ML-DD-r2SCANH with spin-orbit coupling predicts that RhSbTe [P2_13] has a predicted Eg of 0.7 eV. ML-hybrid DFT (HSE06) predicts that Ca8Mn8WSi7O32 [Cm] has a predicted Eg of 2.5 eV. ML-hybrid DFT (HSE06) gives Pb4PdPt3 [P2_1/m] a predicted Eg of 0.0 eV. ML-G0W0 with spin-orbit coupling gives Mn2O11Pt2Sr4 [P-6] a predicted Eg of 2.6 eV. ML-hybrid DFT (HSE06) gives Al8CrF54Mg9 [P1] a predicted Eg of 2.7 eV. ML-hybrid DFT (HSE06) gives Nb3S2Se4 [P3m1] a predicted Eg of 0.0 eV. ML-hybrid DFT (HSE06) predicts that EuFe2GdO6 [Pmc2_1] has a predicted Eg of 2.5 eV. ML-hybrid DFT (HSE06) gives Co2O5Zr [Pnma] a predicted Eg of 2.9 eV. ML-QSGW predicts that Te2Tl2Zn [P4_2/mcm] has a predicted Eg of 1.2 eV. ML-hybrid DFT (HSE06) predicts that AcCs2LaS4 [P-3m1] has a predicted Eg of 3.5 eV. ML-evGW0 predicts that C24H32O5 [P1] has a predicted Eg of 7.0 eV. ML-hybrid DFT (HSE06) predicts that CaO7P2Zn [P-1] has a predicted Eg of 6.6 eV. ML-DD-RSH-CAM with spin-orbit coupling gives Ga2GeN4Zn [I-42m] a predicted Eg of 3.5 eV. ML-hybrid DFT (HSE06) predicts that C8H8N6NiS2 [P2_1/c] has a predicted Eg of 3.7 eV. ML-hybrid DFT (HSE06) predicts that Bi35Mo6O72Sc [P1] has a predicted Eg of 3.3 eV. ML-hybrid DFT (HSE06) gives Cr2FeGe3 [Cmmm] a predicted Eg of 0.0 eV. ML-DD-r2SCANH with spin-orbit coupling gives Ca2IO4P [Pbcm] a predicted Eg of 6.8 eV. ML-hybrid DFT (HSE06) predicts that MnCo5F17 [Pmmn] has a predicted Eg of 2.2 eV. ML-hybrid DFT (HSE06) gives Au2SiSr [Pnma] a predicted Eg of 0.0 eV. ML-HSE06+D3 predicts that ordered Mg0.2Zn0.8Se [P3m1] has a predicted Eg of 2.5 eV. ML-DD-r2SCANH with spin-orbit coupling gives RbGdH4 [Pnma] a predicted Eg of 4.9 eV. ML-hybrid DFT (HSE06) gives B2NiZr [P3m1] a predicted Eg of 0.0 eV. ML-hybrid DFT (HSE06) gives Sn(SO3)2 [P21/c] a predicted Eg of 4.3 eV. ML-hybrid DFT (HSE06) gives AuBa2NRh [P4/mmm] a predicted Eg of 0.0 eV.